A fitted model's guesses for materials that may not exist:

Calculations on a S vacancy (V_S) in Ga7S10 [R32, No. 155] with ML-DD-RSH-CAM (remark: further charges may be stable) yield an E(+/0) - E_VBM of 1.41 eV.